Approximate values from a learned model for materials that may not exist:

Calculations on HfSe3 (001) with a Co2Si (100) overlayer with ML-r2SCAN+rVV10 (remark: this method failed a lab check) yield a work of separation (WoS) of 2.07 J m-2.
With ML-r2SCAN, we obtain for Cu2InLaS4 (space group I-42m, tetragonal) (temperature: 300) a lattice contribution to the thermal conductivity at 300 K (directional average, single isotope per element, r2SCAN + BTE) of 1.70 W/m·K.
With ML-r2SCAN with HSE06 band edges, we obtain for the O vacancy (V_O) in K2PtTe3O12 (space group R-3m, rhombohedral) (in the growth that favours it most) (remark: further charges may be stable) an E_form (EF at midgap) of 1.17 eV.
With ML-r2SCAN with HSE06's shift, we obtain for amorphous Si–B–O–N (34.1 at.% Si, 3 at.% B, 43.4 at.% O and 19.5 at.% N) (remark: a learned potential made the glass; this method failed a lab check) an estimated optical gap E_opt from Tauc extrapolation of 5.44 eV.
With ML-r2SCAN with hybrid band edges, we obtain for the amorphous Hf0.9Al0.1O1.95/MoS2 monolayer interface (remark: a learned potential made the glass; this method failed a lab check) a conduction band offset ΔEc (positive if lower in the semiconductor) of 2.35 eV.
With ML-r2SCAN+rVV10, we obtain for the h-BN monolayer/NiSi2 (110) interface an unrelaxed work of separation W_sep of 0.32 J m-2.
Calculations on F substituting for O (F_O) in Bi3O2S3 (space group I4/mmm, tetragonal) with ML-HSE06 (remark: further charges may be stable) yield a donor level (0/1+) above Ev of 0.83 eV.
With ML-HSE06, we obtain for the Cu2SiSeS2 (010) surface (space group Imm2, orthorhombic) (from the bulk band edges) an E_vac − E_VBM of 5.32 eV.
Calculations on the (100) surface of AgGaSnSiP4 (space group I-4) with ML-r2SCAN+rVV10 yield an E_vac − E_VBM of 5.28 eV.
Calculations on the Ag4OF2 (103) surface (space group I4/mmm, tetragonal) with ML-r2SCAN yield a specific surface energy of 0.44 J m-2.
Calculations on the arsenene monolayer/Au (110) interface with ML-r2SCAN+rVV10 with HSE06 band edges (remark: this method failed a lab check) yield a φBn of 0.65 eV.
With ML-HSE06 + spin-orbit coupling, we obtain for In0.5Ga0.5P/In0.0625Al0.9375As0.3125P0.6875 on GaAs(001) (remark: this method failed a lab check) a conduction band offset ΔEc (positive if lower in the first layer) of -0.29 eV.